Machine-learning estimates, not calculations

interface between Rh(111) and corundum-type In2O3(01−12) by ML-r2SCAN+rVV10 (remark: this method failed a lab check: a work of adhesion's change between two substrates) => work of separation 2.04 J/m²
P4/mmm FeNi(101) on I4/mmm Sm2O2Te(101) by ML-r2SCAN+rVV10 (remark: this method failed a lab check: work of separation) => work of separation 1.52 J/m²
orthorhombic KAuO2(010) covered by Pu2C3-type Y2C3(100) by ML-r2SCAN+rVV10 (remark: this method failed a lab check: work of separation) => work of separation 1.3 J/m²
cubic GaAs(110) covered by orthorhombic ZrGeTe4(010) by ML-r2SCAN+rVV10 => work of separation 0.33 J/m²
Fm-3m ScSb(100) on Fm-3m Ag(110) by ML-r2SCAN+rVV10 => work of separation 1.39 J/m²
hexagonal Ru(10-10) covered by fcc Pb(100) by ML-r2SCAN+rVV10 => work of separation 2.74 J/m²
orthorhombic Cu2GeTe3(121) covered by fcc Pt(111) by ML-r2SCAN+rVV10 => work of separation 2.24 J/m²
interface between Pb(001) and Ta2O5(100) by ML-r2SCAN+rVV10 (remark: this method failed a lab check: a work of adhesion's change between two substrates) => work of separation 0.43 J/m²
Pm-3m TiTc(100) on Pnma ThSe2(100) by ML-r2SCAN+rVV10 (remark: this method failed a lab check: work of separation) => work of separation 2.35 J/m²
hexagonal CdS(11-20) covered by hexagonal Tc(0001) by ML-r2SCAN+rVV10 (remark: this method failed a lab check: work of separation) => work of separation 1.94 J/m²
antiperovskite K3AuO(100) covered by hexagonal Ta4AlC3(0001) by ML-r2SCAN+rVV10 (remark: this method failed a lab check: work of separation) => work of separation 1.33 J/m²
TiO2(112) [I41/amd] covered by cubic NaCl(100) by ML-r2SCAN+rVV10 => work of separation 0.51 J/m²
P4/mcc TaTe4(100) on I4/mmm CaO2(001) by ML-r2SCAN+rVV10 (remark: this method failed a lab check: work of separation) => work of separation 0.35 J/m²
tetragonal CdSnAs2(110) covered by tetragonal InBi(102) by ML-r2SCAN+rVV10 (remark: this method failed a lab check: work of separation) => work of separation 0.59 J/m²
orthorhombic Si2N2O(110) covered by L12 Ni3Si(110) by ML-r2SCAN+rVV10 (remark: this method failed a lab check: work of separation) => work of separation 2.41 J/m²
rhombohedral NaTmS2(10-14) covered by L12 Ni3Si(100) by ML-r2SCAN+rVV10 (remark: this method failed a lab check: work of separation) => work of separation 2.01 J/m²
P6/mmm AlB2(0001) on F-43m InAs(111)A by ML-r2SCAN+rVV10 (remark: this method failed a lab check: work of separation) => work of separation 0.99 J/m²
rutile RuO2(100) covered by CsCl-type PrCd(110) by ML-r2SCAN+rVV10 => work of separation 4.09 J/m²
cubic Cs2PtCl6(111) covered by cubic V3Sb(111) by ML-r2SCAN+rVV10 (remark: this method failed a lab check: work of separation) => work of separation 1.56 J/m²
trigonal CaMg2Sb2(0001) covered by cubic Fe4N(111) by ML-r2SCAN+rVV10 (remark: this method failed a lab check: work of separation) => work of separation 1.72 J/m²
cubic CdSe(100) covered by L10 MnPt(001) by ML-r2SCAN+rVV10 (remark: this method failed a lab check: work of separation) => work of separation 1.79 J/m²
tetragonal KAgO(101) covered by hexagonal MnAs(10-10) by ML-r2SCAN+rVV10 (remark: this method failed a lab check: work of separation) => work of separation 0.54 J/m²
SiC(111)B [F-43m] covered by 413 MAX phase AlTi4N3(0001) by ML-r2SCAN+rVV10 (remark: this method failed a lab check: work of separation) => work of separation 6.16 J/m²
hexagonal Sr(10-10) covered by β-Mo2N(001) by ML-r2SCAN+rVV10 => work of separation 1.73 J/m²
tetragonal SrGa4(112) covered by rutile IrO2(110) by ML-r2SCAN+rVV10 => work of separation 2.97 J/m²
hexagonal In2Se3(10-10) covered by η′-Cu6Sn5(100) by ML-r2SCAN+rVV10 (remark: this method failed a lab check: work of separation) => work of separation 0.83 J/m²
tetragonal CuGaS2(101) covered by tetragonal Nb4O5(100) by ML-r2SCAN+rVV10 (remark: this method failed a lab check: work of separation) => work of separation 2.21 J/m²
hexagonal Tb(10-10) covered by AuCu3-type TmIn3(111) by ML-r2SCAN+rVV10 => work of separation 2.28 J/m²
I-42d CuGaS2(101) on F-43m CdS(110) by ML-r2SCAN+rVV10 => work of separation 0.77 J/m²
tetragonal SmSF(001) covered by cubic AgBr(100) by ML-r2SCAN+rVV10 => work of separation 0.85 J/m²
R-3c LaCuO3(11-20) on Pnma MoO3(100) by ML-r2SCAN+rVV10 (remark: this method failed a lab check: work of separation) => work of separation 0.34 J/m²
cubic SrSe(100) covered by orthorhombic NbB(111) by ML-r2SCAN+rVV10 (remark: this method failed a lab check: work of separation) => work of separation 1.16 J/m²